# Surrogate-model predictions (not first-principles results)

With ML-r²SCAN, we obtain for CaBeSi2Sb4 (I-4) a predicted energy gap of 0.36 eV. Calculations on Sc2Pt3Ga4 (Cm) with ML-r2SCAN+rVV10 yield a predicted energy gap of 0.00 eV. With ML-r2SCAN+rVV10, we obtain for Ba2MgHfSe5 (Cmc2_1) a predicted energy gap of 1.18 eV. With ML-r²SCAN, we obtain for Ca2Hf3Sn7SeO21 (C2/m) a predicted energy gap of 1.92 eV. Calculations on CsSrAsS4 (Pnma) with ML-r2SCAN+rVV10 yield a predicted energy gap of 2.09 eV. Calculations on ScZrPdAu (Pmm2) with ML-r²SCAN yield a predicted energy gap of 0.00 eV. With ML-r2SCAN+U+rVV10, we obtain for Tl4AgScCl8 (Cmmm) a predicted energy gap of 2.97 eV. With ML-r²SCAN, we obtain for CaMg2MnH8 (P-3m1) a predicted energy gap of 0.56 eV. Calculations on LaAg3F12 (R-3c) with ML-r²SCAN yield a predicted energy gap of 1.92 eV. Calculations on Rh4Zn3Sn (P4/mmm) with ML-r²SCAN yield a predicted energy gap of 0.00 eV. With ML-r²SCAN, we obtain for Hf2TiBe12N12 (P2/c) a predicted energy gap of 1.72 eV. With ML-r²SCAN, we obtain for Sr6Y6AlInGa4 (F-43m) a predicted energy gap of 0.00 eV.